CsO12P3Zr2 [R-3c, no. 167] was studied in ML-r2SCAN meta-GGA, where its εs equals 10. Within ML-HSE06 hybrid DFT, Hf2ZrSe6 [P42/nmc] is found to have an εs of 34. R-3c IrF3(0001) on I-42d CuInSe2(101) was studied in ML-r2SCAN+rVV10 with HSE06 band edges, where its valence-band offset (IrF3 minus CuInSe2) equals -0.5 eV. Within ML-r2SCAN meta-GGA, NiPt2 [P63/mmc, no. 194] is found to have a Drude plasma frequency of 6.1 eV. Within ML-r2SCAN with HSE06 band edges, Cr on Ca's site in Sr4CaO5 [I4/m] (in the growth that favours it most) (remark: further charges may be stable) is found to have a defect formation energy E^f for a mid-gap Fermi level of 0.6 eV. Bi3InSe8Sn2 [P-42m, no. 111] was studied in ML-r2SCAN+rVV10, where its effective mass of electrons equals 0.3 mₑ. Within ML-r2SCAN meta-GGA, Al69H31 glass (at.%, mass density 1.790 g cm⁻³) (remark: a learned potential made the glass) is found to have a total dielectric constant (electronic + ionic) of 12. Within ML-r2SCAN meta-GGA, AgAu6Y [C2/m, no. 12] is found to have an estimated VBM–CBM gap of 0.0 eV. The (110) surface of Mg3Ta2O8 [C2/c] (from the bulk band edges) was studied in ML-HSE06 hybrid DFT, where its ionization potential equals 8.3 eV. Within ML-r2SCAN meta-GGA, Pd3TeO6 [Ia-3] is found to have a formation energy of -0.6 eV/atom. Within ML-r2SCAN meta-GGA, Na2Ca2FeH8 [Pbam] is found to have a mh of 22 mₑ. Within ML-HSE06 hybrid DFT, an AsB2N(001) slab [P-4m2, no. 115] (from the bulk band edges) is found to have an ionization potential of 5.7 eV. Within ML-r2SCAN meta-GGA, AlBeN4PZn [I-4, no. 82] is found to have an εs of 9. Migration of the selenium interstitial in C3Se2 [C2/m, no. 12] (ion charge: 2, path: the easiest) was studied in ML-HSE06 on a learned potential's paths, where its migration energy equals 0.5 eV. Within ML-r2SCAN meta-GGA, an Ag15Ga16Po24RbS8(101) slab [P1, no. 1] is found to have a surface energy of 0.3 J/m². Within ML-r2SCAN+U+rVV10, SnVCl6 [P-31c] is found to have a mh of 22 mₑ.